# A fitted model's guesses for materials that may not exist (not first-principles results)

Calculations on Hf$_{3}$Ti$_{2}$Si$_{4}$ (hafnium titanium silicide) (space group P2$_{1}$/c) with ML-r²SCAN, quasi-harmonic to first order yield an average linear CTE at room temperature (r2SCAN) of 7.4 ×10⁻⁶ K⁻¹.
Calculations on Sc$_{6}$Nb$_{4}$V$_{2}$C$_{13}$ (scandium niobium vanadium carbide) (space group Pm) with ML-r²SCAN, quasi-harmonic to first order yield an average linear CTE at room temperature (r2SCAN) of 6.4 ×10⁻⁶ K⁻¹.
With ML-r²SCAN, quasi-harmonic to first order, we obtain for Sc$_{5}$Al$_{2}$Zn$_{2}$CuRu$_{6}$ (space group Cmme) an average linear CTE at room temperature (r2SCAN) of 9.1 ×10⁻⁶ K⁻¹.
With ML-r²SCAN+rVV10, quasi-harmonic to first order, we obtain for Ca$_{4}$SnTe$_{5}$ (calcium tin telluride) (space group Cmmm) an average linear CTE at room temperature (r2SCAN) of 15.6 ×10⁻⁶ K⁻¹.
Calculations on PbMg(SO$_{4}$)$_{2}$ (space group C2/m) with ML-r²SCAN yield an orientation-averaged linear expansion coefficient α(300 K) of 14.4 ×10⁻⁶ K⁻¹.
With ML-r²SCAN, quasi-harmonic to first order, we obtain for Ba$_{3}$Tm$_{18}$Mg$_{9}$In$_{4}$Ga$_{2}$ (space group Cmmm) an average linear CTE at room temperature (r2SCAN) of 13.0 ×10⁻⁶ K⁻¹.
Calculations on Y$_{3}$Ni$_{3}$Al intermetallic (space group Cmcm) with ML-r²SCAN, quasi-harmonic to first order yield an average linear CTE at room temperature (r2SCAN) of 12.1 ×10⁻⁶ K⁻¹.
With ML-r²SCAN, quasi-harmonic to first order, we obtain for HfGa2O5 (space group P212121) an average linear CTE at room temperature (r2SCAN) of 6.2 ×10⁻⁶ K⁻¹.
Calculations on Ni7Ga (space group Im-3m) with ML-r²SCAN, quasi-harmonic to first order yield an average linear CTE at room temperature (r2SCAN) of 11.6 ×10⁻⁶ K⁻¹.
Calculations on SmY$_{3}$Re$_{2}$O$_{13}$ (samarium yttrium rhenium oxide) (space group Ia$\bar{3}$) with ML-r²SCAN yield an orientation-averaged linear expansion coefficient α(300 K) of 8.2 ×10⁻⁶ K⁻¹.
With ML-r²SCAN, quasi-harmonic to first order, we obtain for CaGe2O6 (space group P42/mnm) an average linear CTE at room temperature (r2SCAN) of 6.9 ×10⁻⁶ K⁻¹.
Calculations on TaNi$_{6}$Zn intermetallic (space group P4/mmm) with ML-r²SCAN, quasi-harmonic to first order yield an average linear CTE at room temperature (r2SCAN) of 10.3 ×10⁻⁶ K⁻¹.